Approximate values from a learned model for materials that may not exist (not simulated directly):

formula & space group & case & functional & remark & result \\
\hline
orthorhombic ReZrN2 & #62 & - & ML-r2SCAN+rVV10 & - & shear modulus 152 GPa \\
orthorhombic SnHfO4 & #65 & point defect B_Sn & ML-DD-RSH-CAM & further charges may be stable & trap level E_t − E_v (-/0) 2.15 eV \\